Output of a DFT surrogate for known or invented materials (not simulated directly):

1. Ac2SnHgI4 (actinium tin mercury iodide) (Pc), at T = 300 K: ML-r2SCAN+rVV10 isotopically pure lattice thermal conductivity 0.5 W/(m K)
2. WSSe monolayer (Se side down) supported on Ag(111): ML-r2SCAN+rVV10 with HSE06 band edges (remark: this method failed a lab check) electron barrier 0.7 eV
3. junction between ZnS1−xTex (x = 0.5) and CdS1−xSex (x = 0.375), strained to Ge (110): ML-HSE06 + SOC (remark: this method failed a lab check) electron barrier from the first layer into the second -1.1 eV
4. C12H13N7O3 (P-1), at T = 300 K: ML-r2SCAN+rVV10 isotopically pure lattice thermal conductivity 1.6 W/(m K)